Rough figures, taken from calculations and perturbed at random

Within approximate DFT-HSE06, Ca on Hf's site next to interstitial F in monoclinic HfO2 (space group P21/c) (remark: Ca_Hf–F_i(-1) can rearrange into a lower defect; the host may rearrange around Ca_Hf–F_i(-1); Ca_Hf–F_i can rearrange into a lower defect) is found to have a charge-state transition level (-1/-3) referenced to the VBM of 1.98 eV.